Learned estimates of DFT results for possibly hypothetical materials

SnB4S7 (Pmn21), at 300 K by ML-r2SCAN+rVV10 → isotopically pure lattice thermal conductivity 5.2 W/(m·K)
triclinic K₄Zn₄CdSb₂As₄ (P1, No. 1), native Sb interstitial (Sbᵢ), in the growth that favours it most by ML-r2SCAN+rVV10 with HSE06 band edges (remark: further charges may be stable) → defect formation energy E^f for a mid-gap Fermi level 2.16 eV
amorphous Sn₁₄.₁Si₈.₆W₈O₆₉.₃ by ML-r2SCAN+rVV10 (remark: a learned potential made the glass) → density (d) 5.13 g/cm3
cubic strontium selenide (Pm3̄m, No. 221) by ML-r2SCAN+rVV10 → effective hole mass 0.42 m0